According to ML-r2SCAN+rVV10, C4 Mg1 O1 Si4 (P-3m1) has a predicted E_gap of 2.20 eV.

According to ML-r2SCAN+rVV10 with HSE06 band edges, a Sc_Mg center in ordered Mg0.25Cd0.75Te (I-42m) (remark: further charges may be stable) has an E(1−/0) - E_VBM of 2.21 eV.

According to ML-r2SCAN, ErFeIn (P-62m) has a heat of formation of -0.19 eV per atom.

According to ML-r2SCAN with HSE06 band edges, HfNi2Si2 on InAlAs2(110) (remark: this method failed a lab check) has a Schottky barrier Φ_n of 0.51 eV.

According to ML-r2SCAN with HSE06 band edges, the Y5Ge3/β-Ga2O3(100) contact (remark: this method failed a lab check) has a Schottky barrier Φ_n of 0.06 eV.

At the ML-HSE06 level, AcPa3Pb8 (R-3m) shows a predicted E_gap of 0.00 eV.

At the ML-HSE06 level, O2 Sc2 Te1 (C2/m) shows a high-frequency dielectric constant of 6.90.

At the ML-r2SCAN level, the tin–copper anti-site defect pair in Y-Cu-Sn compound Y3Cu6Sn5 (Immm) (charge: 0) shows a ΔE for site exchange of a nearby atom pair of 1.28 eV.

According to ML-r2SCAN, V3Si on c-BN(001) has an interface energy of 3.42 J m-2.

According to ML-HSE06+D3, YAl3N4 (yttrium aluminum nitride) (I-42m) has a heat of formation of -1.40 eV per atom.

According to ML-HSE06, Ba3Hf2MoO9 (C2/m) has a predicted E_gap of 1.35 eV.

According to ML-r2SCAN+rVV10, amorphous Bi47Al45B8 oxide (remark: a learned potential made the glass) has a Young modulus of 69 GPa.

At the ML-r2SCAN+rVV10 level, a-Al-Nb-Hf-O (cation ratio Al:Nb:Hf = 74:15:11) (remark: a learned potential made the glass) shows an energy of formation of -3.22 eV per atom.

At the ML-r2SCAN+rVV10 level, Cd1 Cu2 O2 S2 Si1 (P31c) shows a κ_L (avg., isotopically pure, 300 K, r2SCAN-BTE) of 2.03 W/m-K.

According to ML-r2SCAN with HSE06 band edges, VIr3 on diamond(111) (remark: this method failed a lab check) has a Schottky barrier Φ_n of 4.28 eV.

According to ML-RPBE, the (001) facet of Nb-Co-Ni compound Nb4CoNi (P4/mcc) has a RPBE adsorption energy of S of -3.25 eV.

According to ML-r2SCAN, a Ca3 La2 O12 Sb2 Sr1(110) slab (P1) has a VBM depth below vacuum of 4.79 eV.

At the ML-r2SCAN+rVV10 with HSE06 band edges level, a Ga_Al center in ordered AlSb0.25As0.75 (P-43m) (at the defect's most favorable μ limit) (remark: further charges may be stable) shows a formation energy for E_F in the middle of the band gap of 0.02 eV.

According to ML-r2SCAN, Li2ScAlS4 (lithium scandium aluminum sulfide) (C2) (remark: without LO-TO splitting) has a highest Γ-point phonon frequency of 413 cm^-1.

According to ML-r2SCAN, BaBeAl4C4 (barium beryllium aluminum carbide) (P-3m1) has a high-frequency dielectric constant of 8.4.

At the ML-r2SCAN level, Cs3Ba3Ga2F15 (cesium barium gallium fluoride) (Pmmn) shows a hole eff. mass of 18.5 mₑ.

According to an ML model of the study of adsorption in HSE06+D4 (starting from r2SCAN's structures), a Ge1 Mn1 O1(010) slab (Pmn21) has an adsorption energy ΔE_H calculated with HSE06+D4 of 0.02 eV.

According to ML-HSE06, Cl1 K5 Sb1 (C2/c) has a predicted E_gap of 0.00 eV.

At the ML-r2SCAN+D3 level, a-As-Se-Ge (32 at.% Se and 31 at.% Ge, balance As) (remark: a learned potential made the glass) shows a ΔE_f of -0.02 eV per atom.